Estimated by a model fitted to DFT

1. I41md TaP(001) on P63/mmc Zr(10-11): estimated r2SCAN+rVV10 separation work 4.8 J/m²